{"formula": "Mg2GeS4", "sg": "I-42m", "xc": "ML-r2SCAN+rVV10, quasi-harmonic to first order", "mean linear thermal expansion at 300 K by r2SCAN [10⁻⁶/K]": 6.9}
{"formula": "Dy4MgY3B16", "sg": "Pmm2", "xc": "ML-r2SCAN", "plasma energy in r2SCAN [eV]": 3.68}
{"formula": "barium manganese fluoride (BaMnF4)", "sg": "Pnc2", "xc": "ML-HSE06", "electronic permittivity": 2.31}
{"formula": "Ti6MnTe2", "sg": "P-62m", "xc": "ML-r2SCAN", "plasma frequency [eV]": 2.26}